Q: What does ML-r2SCAN give for La3BiTe2 in P21?
A: The interband ε2 (0.5 eV) is 10.

Q: What does ML-HSE06+SOC give for the In0.0625Al0.875Ga0.0625N/In0.1875Al0.1875Ga0.625N heterojunction on AlN(10−10)?
A: The predicted second layer's gap is 2.9 eV.

Q: What does ML-r2SCAN+U shifted to the HSE06 gap give for the barium nickel tungsten oxide Ba2NiWO6 in R-3m, #166?
A: The refractive index at 589 nm (along c) is 2.2.

Q: What does ML-r2SCAN give for Pb4PdS4 in R3m?
A: The colour CIELAB (L*) is 71.